crystal & symmetry & system & functional & result \\
\hline
Rh$_2$W$_2$C$_3$ & C2/m & (1 3 $\bar{3}$) face & ML-RPBE & ΔE_CO* (RPBE) -1.5 eV \\
Eu2Hf6Bi3C3 & P21/m & (001) surface & ML-RPBE & C adsorption energy (RPBE) 3.4 eV \\